A fitted model's guesses for known or invented materials (not calculations)

When CsReF5 (space group P-3m1) is calculated with ML-r2SCAN, the CBM effective mass is 23 m_e.

When amorphous Ga49Zr24Al14Nb13 oxide is calculated with ML-r²SCAN+rVV10 (remark: a learned potential made the glass), the formation energy is -2.7 eV atom⁻¹.

When a La substitutional on Sr (LaSr) in SrSeO3 (strontium selenite) (space group P21/m) (growth conditions most conducive to defect formation) is calculated with ML-r²SCAN with HSE06 band edges (remark: further charges may be stable), the formation energy ΔEf with the Fermi level at the center of the bandgap is 0.4 eV.

We ran ML-r2SCAN on a (111) slab of Hf3 Pd1 (space group Pm-3n) and found that its work function φ is 3.5 eV.

When a GaAs1−xSbx (x = 0.3125)/Al0.4375Ga0.5625As0.8125Sb0.1875 heterostructure, pseudomorphic on GaAs(001) is calculated with ML-HSE06+SOC (remark: this method failed a lab check), the Ev(GaAs0.6875Sb0.3125) - Ev(Al0.4375Ga0.5625As0.8125Sb0.1875) is 0.4 eV.

When Al3 Ni1 Y12 Zn2 (space group I-4m2) is calculated with ML-r2SCAN, the plasma frequency ωp is 1.4 eV.

We ran ML-r²SCAN with HSE06 band edges on a Fe substitutional on B (FeB) in γ-lithium metaborate (growth conditions most conducive to defect formation) (remark: further charges may be stable) and found that its formation energy ΔEf with the Fermi level at the center of the bandgap is 1.3 eV.

When F on S's site in SiSeS (space group Cmmm) is calculated with ML-r²SCAN+rVV10 with HSE06 band edges (remark: further charges may be stable), the (+/0) defect level above the top of the valence band is 1.1 eV.

We ran ML-r²SCAN+rVV10 with HSE06 band edges on Pd(111) on Zr-ended CaZrO3(010) (orthorhombic perovskite structure) and found that its Ec − EF at the interface is 2.9 eV.

When P-3m1 HfS2(0001) on Pm-3m ZrRu(110), fit 2 is calculated with ML-r²SCAN+rVV10 (remark: this method failed a lab check), the work of separation (WoS) is 1.8 J m⁻².

We ran ML-r2SCAN on the (201) surface of BaRuIn4 (space group Pmma) and found that its work function φ is 3.6 eV.

When glassy (Bi0.7B0.3)2O3 is calculated with ML-r2SCAN (remark: a learned potential made the glass), the static dielectric constant is 22.